Approximate values from a learned model for known or invented materials (not first-principles results)

V₂RhS₆ in Cm, #8; ML-r2SCAN+rVV10; rigidity modulus 26.6 GPa
β-Al0.75Ga1.25O3/β-Al1.5In0.5O3 on β-Al0.5Ga1.5O3(001); an ML model of a dielectric-dependent hybrid + spin-orbit coupling (remark: this method failed a lab check); conduction band offset E_c(β-Al₁.₅In₀.₅O₃) − E_c(β-Al₀.₇₅Ga₁.₂₅O₃) 0.12 eV
Al₄Tl₃N₃₁ in P2₁2₁2₁, #19; ML-r²SCAN; bulk modulus K 19.1 GPa
Na₅GaS₄(10-1) surface in P2₁/m, #11; ML-r²SCAN; ionization energy 4.28 eV